Machine-learning estimates, not calculations

Within ML-predicted r²SCAN+rVV10, cubic NdSb (100) on a trigonal BeF2 (10-11) substrate (remark: this method failed a lab check: work of separation) is found to have an interface separation energy of 0.7 J/m^2.

hexagonal Pt2Ge (10-11) on a tetragonal BaTe2 (112) substrate was studied in ML-predicted r²SCAN+rVV10 (remark: this method failed a lab check: work of separation), where its interface separation energy equals 1.4 J/m^2.

Within ML-predicted r²SCAN+rVV10, Cmcm HfGe2(010) on P4/nmm TaMoN(001) is found to have an interface separation energy of 1.9 J/m^2.

cubic Ta3Al2C (110) on a cubic SrCl2 (110) substrate was studied in ML-predicted r²SCAN+rVV10 (remark: this method failed a lab check: work of separation), where its interface separation energy equals 0.9 J/m^2.

Within ML-predicted r²SCAN+rVV10, I4/mmm Gd2BiO2(101) on Pm-3m NiAl(110) is found to have an interface separation energy of 1.2 J/m^2.

Within ML-predicted r²SCAN+rVV10, cubic Rb2PtCl6 (111) on a trigonal InSiTe3 (0001) substrate is found to have an interface separation energy of 0.3 J/m^2.

hexagonal MoP (10-10) on a rhombohedral AlF3 (01-12) substrate was studied in ML-predicted r²SCAN+rVV10 (remark: this method failed a lab check: work of separation), where its interface separation energy equals 0.3 J/m^2.

Within ML-predicted r²SCAN+rVV10, hexagonal K3As (10-10) on a hexagonal K3Sb (0001) substrate is found to have an interface separation energy of 0.5 J/m^2.

P-421m BaSe3(100) on Fm-3m BaTe(100) was studied in ML-predicted r²SCAN+rVV10, where its interface separation energy equals 0.4 J/m^2.

cubic Mg2Si (111) on a hexagonal WSe2 (0001) substrate was studied in ML-predicted r²SCAN+rVV10, where its interface separation energy equals 0.5 J/m^2.

P63/mmc Zr2InN(0001) on P2/c YTaO4(001) was studied in ML-predicted r²SCAN+rVV10 (remark: this method failed a lab check: work of separation), where its interface separation energy equals 2.2 J/m^2.

orthorhombic CaCl2 (010) on a rhombohedral Ba3Nb2O8 (01-12) substrate was studied in ML-predicted r²SCAN+rVV10, where its interface separation energy equals 1 J/m^2.

Within ML-predicted r²SCAN+rVV10, a film of Ba (110) on HfO2 (001) (tetragonal zirconia type) (remark: this method failed a lab check: a work of adhesion's change between two substrates) is found to have a work of interfacial separation per unit area of 1.3 J/m^2.

Within ML-predicted r²SCAN+rVV10, orthorhombic NaMgF3 (010) on a cubic CuCl (100) substrate is found to have an interface separation energy of 0.5 J/m^2.

Within ML-predicted r²SCAN+rVV10, P63/mmc Er(10-10) on R-3m KErS2(10-14) (remark: this method failed a lab check: work of separation) is found to have an interface separation energy of 1.4 J/m^2.

tetragonal Hf5Te4 (110) on a rhombohedral NaTlO2 (10-14) substrate was studied in ML-predicted r²SCAN+rVV10 (remark: this method failed a lab check: work of separation), where its interface separation energy equals 1.8 J/m^2.

Within ML-predicted r²SCAN+rVV10, orthorhombic TlF (100) on a rhombohedral CuRhO2 (10-14) substrate is found to have an interface separation energy of 0.5 J/m^2.

Cmcm HfGe2(010) on I4/mmm TiAl3(101) was studied in ML-predicted r²SCAN+rVV10, where its interface separation energy equals 2.8 J/m^2.

a film of La (111) on C-ended antiperovskite-structured Ti3AlC (001) was studied in ML-predicted r²SCAN+rVV10 (remark: this method has passed no lab check, and failed one on pairs that react), where its work of interfacial separation per unit area equals 2.3 J/m^2.

tetragonal CdAs2 (110) on a rhombohedral ZnPtF6 (01-12) substrate was studied in ML-predicted r²SCAN+rVV10, where its interface separation energy equals 0.9 J/m^2.

Within ML-predicted r²SCAN+rVV10, trigonal BaMg2P2 (0001) on a tetragonal TlInTe2 (100) substrate is found to have an interface separation energy of 0.4 J/m^2.

trigonal SrZn2P2 (0001) on a trigonal La2O2S (0001) substrate was studied in ML-predicted r²SCAN+rVV10, where its interface separation energy equals 1.6 J/m^2.

Within ML-predicted r²SCAN+rVV10, a film of Ir (001) on TaN-ended ε-Fe2N-structured Ta2N (11−21) (remark: this method has passed no lab check, and failed one on pairs that react) is found to have a work of interfacial separation per unit area of 6 J/m^2.

Within ML-predicted r²SCAN+rVV10, trigonal La2O2Se (0001) on a trigonal TiS2 (0001) substrate is found to have an interface separation energy of 0.5 J/m^2.